| compound | space group | case | functional | result |
|---|---|---|---|---|
| Ba2Ni4Ge9Au12 | P4mm | (110) surface | ML-r²SCAN+rVV10 | surface energy 0.95 J/m2 |
| Gd-Co-Al compound GdCoAl5 | P2/m | (001) surface | ML-r2SCAN meta-GGA | work function 3.74 eV |